Surrogate-model predictions

InGaZnO4 (space group P2/m), vanadium migration by the interstitial mechanism, ordered crystalline, charge +2 by surrogate HSE → migration barrier 1.13 eV
cubic In2O3, chromium-selenium pair (Cr_{i}–Se_{O}) by surrogate HSE → complex binding energy ((Se_{O}–Cr_{i})^••••• formed from Se_{O}^•• + Cr_{i}^•••, > 0 is attractive) -1.37 eV
wurtzite ZnO, zinc-iron pair (Zn_{i}–Fe_{Zn}) by ML-predicted HSE → complex binding energy ((Fe_{Zn}–Zn_{i})^••• formed from Fe_{Zn}^• + Zn_{i}^••, > 0 is attractive) -0.67 eV
monoclinic ZrO2 (space group P21/c, No. 14), indium-beryllium pair (In_{Zr}–Be_{Zr}) by surrogate HSE → complex binding energy ((Be_{Zr}–In_{Zr})′ formed from Be_{Zr}^× + In_{Zr}′, > 0 is attractive) 0.76 eV
HfZrO4 (space group Pc), In on Hf's site next to Ta on Zr's site, an ordered alloy by ML-predicted HSE (remark: shallow levels aren't counted) → (+2/+1) double donor level below the conduction band 5.23 eV
rutile SnO2, vacancy-carbon pair (Vac_{O}–C_{O}) by ML-HSE → complex binding energy ((C_{O}–Vac_{O})^•••• formed from C_{O}^•• + Vac_{O}^••, > 0 is attractive) -0.42 eV
theta-Al2O3, iron-carbon pair (Fe_{Al}–C_{O}) by ML-estimated HSE (remark: shallow levels aren't counted) → (+2/+1) double donor level above the valence band 2.24 eV
α-SnO (space group P4/nmm, No. 129), manganese-indium pair (Mn_{Sn}–In_{Sn}) by surrogate HSE (remark: shallow levels aren't counted) → (0/-1) acceptor level above the valence band 0.44 eV
c-Si, sodium-potassium pair (Na_{i}–K_{i}) by ML-HSE → complex binding energy ((K_{i}–Na_{i})^•• formed from K_{i}^• + Na_{i}^•, > 0 is attractive) -0.27 eV
alpha-quartz SiO2 (space group P3221), Si on O's site next to interstitial O by ML-HSE → complex binding energy ((Si_{O}–O_{i})^× formed from Si_{O}^× + O_{i}^×, > 0 is attractive) 5.43 eV
Ga2O3 (space group C2/m, No. 12), palladium hopping between interstitial positions, β-phase, q = 0 by ML-estimated r²SCAN → migration barrier 0.41 eV
ZB GaAs, carbon-iodine pair (C_{i}–I_{As}) by ML-predicted HSE (remark: shallow levels aren't counted) → (+2/+1) double donor level above the valence band 0.43 eV
HfO2 (space group Pca21, No. 29), tungsten hopping between interstitial positions, polar orthorhombic, q = 0 by surrogate HSE → migration barrier 2.32 eV
C (space group Fd-3m, No. 227), tungsten hopping between interstitial positions, diamond-cubic, q = +1 by estimated r²SCAN → migration barrier 2.8 eV
wurtzite AlN (space group P63mc), O on N's site next to Y on Al's site by ML-HSE → complex binding energy ((O_{N}–Y_{Al})′ formed from O_{N}′ + Y_{Al}^×, > 0 is attractive) 0.95 eV
alpha-Ge, oxygen-nitrogen pair (O_{Ge}–N_{Ge}) by ML-estimated HSE → complex binding energy (neutral pair from neutral constituents, > 0 is attractive) 2.18 eV
2H-WSe2, nitrogen-manganese pair (N_{Se}–Mn_{W}) by estimated HSE (remark: shallow levels aren't counted) → (0/-1) acceptor level above the valence band 1.01 eV
hexagonal GaN, manganese-manganese pair (Mn_{Ga}–Mn_{Ga}) by ML-predicted HSE → complex binding energy ((Mn_{Ga}–Mn_{Ga})′ formed from Mn_{Ga}′ + Mn_{Ga}^×, > 0 is attractive) 0.46 eV
CaF2 (space group Fm-3m), Re migration by the interstitial mechanism, fluorite-type, charge +3 by ML-r²SCAN → migration barrier 2.17 eV
TaLiO3 (space group R3c, No. 161), hafnium hopping between interstitial positions, rhombohedral, q = +4 by surrogate r²SCAN → migration barrier 2.98 eV
TaN (space group P-6m2, No. 187), Vac_{N}-mediated Fe_{N} diffusion, WC-type by ML-predicted r²SCAN → migration barrier 4.83 eV
zinc-blende Si0.5Ge0.5, zinc-magnesium pair (Zn_{Si}–Mg_{Si}), atomically ordered alloy by estimated HSE → complex binding energy ((Mg_{Si}–Zn_{Si})′ formed from Mg_{Si}^× + Zn_{Si}′, > 0 is attractive) 0.27 eV
zinc-blende InP (space group F-43m, No. 216), tungsten-beryllium pair (W_{In}–Be_{In}) by surrogate HSE → complex binding energy ((Be_{In}–W_{In})^• formed from Be_{In}′ + W_{In}^••, > 0 is attractive) 0.54 eV
SiC (space group P63mc, No. 186), Vac_{Si}-mediated In_{Si} diffusion, 4H, q = +3 by ML-r²SCAN → migration barrier 5.17 eV